About these data: all values are estimated by a machine-learned model of the named method and are neither calculated nor measured. Some random noise has been added.

The entry for the ruthenium–bismuth complex (Ru_i–Bi_Ge) in α-Ge records the estimated HSE06 E_bind for neutral defects (positive means attraction) as about 0.4 eV.
Estimated HSE06 binding energy (positive if they attract) (between neutral defects) for Fe substituting for Si neighboring Sr substituting for Ge in zinc-blende Si₀.₅Ge₀.₅ (No. 216, alloy with ordered site occupancy): 1.53 eV.
The predicted interstitial trapping energy for interstitial Na added to the dopant-decorated vacancy B3V in diamond cubic Si (Fd-3m) (remark: all defects neutral), using estimated HSE06, is 3.59 eV.
With the estimated HSE06 functional, the binding energy (positive if they attract) (between neutral defects) for a complex of substitutional Ca and the Mn interstitial in Si-I works out to 2.81 eV.
Question: For a pair made of substitutional Ni and an Al interstitial defect (Ni_Si–Alᵢ) in Si-I, what is the binding energy (positive if they attract) (between neutral defects) in estimated HSE06? Answer: 2.6 eV.
The estimated HSE06 binding energy of the added interstitial for diamond cubic Si containing Ti at an interstitial site attached to the vacancy-centred GeV cluster (remark: all defects neutral) is about 3.3 eV.
Based on estimated HSE06, the binding energy Eb (neutral pair from neutral constituents, positive if bound) for a complex of a C interstitial and a vanadium interstitial in diamond cubic Si (Fd-3m, cubic) is estimated at 2.01 eV.
The binding energy (positive if they attract) (between neutral defects) that estimated HSE06 assigns to vanadium on a lattice site complexed with interstitial vanadium in diamond cubic Si (#227) is 1.9 eV.
According to estimated HSE06, the incremental binding energy (separate cluster and interstitial minus the combined complex, all neutral) for Si containing an extra Al atom between lattice sites attached to the vacancy-dopant cluster Mg2V equals 3.55 eV.
